Estimates for ideal, clean interfaces

Q: What does ML-estimated r²SCAN+rVV10 give for P63/mmc Re(0001) on Fm-3m CsF(100) (remark: this method failed a lab check: work of separation)?
A: The work of separation is 0.5 J/m².

Q: What does ML-estimated r²SCAN+rVV10 give for Fd-3m NdMg2(110) on Pm-3m LaPd3(110)?
A: The work of separation is 3.15 J/m².

Q: What does ML-estimated r²SCAN+rVV10 give for NaF(100) on ScAlN₂(010) [wurtzite (10-10)]?
A: The work of separation is 1.09 J/m².

Q: What does ML-estimated r²SCAN+rVV10 give for Pm-3m TmAu(111) on R-3m SnSb2Te4(0001) (remark: this method failed a lab check: work of separation)?
A: The work of separation is 1.96 J/m².

Q: What does ML-estimated r²SCAN+rVV10 give for AlSb(100) on PbS(110)?
A: The work of separation is 1.11 J/m².

Q: What does ML-estimated r²SCAN+rVV10 give for ScGe₂(021) on cubic SrZrO₃(110) (remark: this method failed a lab check: work of separation)?
A: The work of separation is 1.36 J/m².

Task: estimate the ML-estimated r²SCAN+rVV10 result for hexagonal La(0001) on MnGa(001).
Answer: work of separation 2.64 J/m²

Q: What does ML-estimated r²SCAN+rVV10 give for Rh(001) on TiC(001) (rock salt structure) (remark: this method has passed no lab check, and failed one on pairs that react)?
A: The work of separation is 3.8 J/m².

Task: estimate the ML-estimated r²SCAN+rVV10 result for RbTbSe₂(0001) on SrF₂(111).
Answer: work of separation 0.18 J/m²

Task: estimate the ML-estimated r²SCAN+rVV10 result for LiTl(100) on CoAl(100).
Answer: work of separation 2.92 J/m²

Task: estimate the ML-estimated r²SCAN+rVV10 result for Pm-3m TiIr3(100) on P42/nmc ZrO2(100) (remark: this method failed a lab check: work of separation).
Answer: work of separation 2.2 J/m²

Q: What does ML-estimated r²SCAN+rVV10 give for BaMoO₃(111) on BaAg₅(0001)?
A: The work of separation is 1.93 J/m².

Q: What does ML-estimated r²SCAN+rVV10 give for I4/mmm Pt2Si(112) on I4/mcm Hf2Si(101)?
A: The work of separation is 3.8 J/m².

Q: What does ML-estimated r²SCAN+rVV10 give for HgIn(112̄0) on CaCl₂(110) (remark: this method failed a lab check: work of separation)?
A: The work of separation is 0.33 J/m².

Q: What does ML-estimated r²SCAN+rVV10 give for Pm-3m Na3OCl(110) on Fd-3m C(110)?
A: The work of separation is 0.71 J/m².

Task: estimate the ML-estimated r²SCAN+rVV10 result for CuAu₃(100) on β-W(100).
Answer: work of separation 4.18 J/m²